A fitted model's guesses for real and hypothetical materials (not first-principles results).

Within ML-r2SCAN+rVV10, Au1 Lu4 Se3 in Pm-3m, no. 221 is found to have a bulk modulus of 89 GPa.
Within ML-r2SCAN+rVV10, C4H17B11 in P2_1/m, no. 11 is found to have a bulk modulus of 9.9 GPa.